Estimated by a model fitted to DFT

Crystal  Functional  Work of separation [J m-2]
cubic ScS (100) with a CrB-type NiB (111) overlayer  ML-r2SCAN+rVV10  1.84